## YC (P6₃/mmc)
ML-r2SCAN meta-GGA results
average interband contribution to Im(ε) in the 800–2500 nm range: 12.6

## SrCaSb (I4/mmm), at 300 K
ML-r2SCAN+rVV10 results
heat-capacity-weighted phonon–phonon linewidth in per cent of frequency: 1.17

## Ta3Fe (Pm-3n)
ML-r2SCAN meta-GGA results
unscreened intraband plasma energy: 3.16 eV

## Ca₆Ag₅In (Cmmm)
ML-r2SCAN meta-GGA results
hyperbolic bandwidth: 0.000 eV